{"formula": "LiNbTa2", "sg": "P63/mmc", "xc": "ML-G0W0 with spin-orbit coupling", "estimated electronic band gap [eV]": 0.32}
{"formula": "cubic Ni₆Fe₁₆Ca₇Si", "sg": "Fm-3m", "xc": "ML-r2SCAN, quasi-harmonic to first order", "r²SCAN orientation-averaged coefficient of linear thermal expansion at 300 K [ppm/°C]": 12.4}